Estimates, from a fitted model

For each compound: ML-estimated bulk modulus [GPa]; ML-estimated formation enthalpy [eV/atom]; ML-estimated atomic volume Ω [Å³ per atom]; ML-estimated Debye temperature [K]; ML-estimated total thermal conductivity [W/(cm K)]
Eu0.9Ba0.1O (europium barium oxide) = 102, -3.13, 17.50, 333, 0.0187
Al11O2 (aluminum oxide) [No. 217] = 91, -0.61, 17.20, 506, 0.072
Rb2Sr(CO3)2 = 38.8, -2.22, 15.78, 282, 0.0114
Ce0.8Er0.2 = 23.5, -0.08, 33.1, 136, 0.081
Co2.928Au0.192Sn0.792Ge0.088 = 170, -0.04, 12.89, 336, 0.143
Pd2Mo3C (palladium molybdenum carbide) = 289, -0.10, 13.35, 395, 0.179
TaAu = 208, -0.13, 17.28, 259, 0.365
Bi1.7Sb0.3Te1.75Se1.19 = 42.2, -0.21, 31.4, 168, 0.0080
Fe0.909Ni0.101Se (iron nickel selenide) = 42.2, -0.37, 18.28, 222, 0.0214
Mn8Br3O10 = 60, -1.81, 14.76, 320, 0.0272
CaMn3Al6H26 (calcium manganese aluminum hydride) = 38.7, -0.13, 9.44, 527, 0.0317
FeIn4 = 68, -0.02, 22.3, 242, 0.112
RbC3(H2N)4 = 12.3, -0.16, 10.28, 287, 0.0159
Cu-Pd compound Cu0.36Pd0.64 = 173, -0.09, 13.72, 293, 0.88
Fe0.17V1.83O3 = 194, -2.52, 10.04, 586, 0.0490
As12Fe4Zr = 129, -0.35, 16.33, 435, 0.0310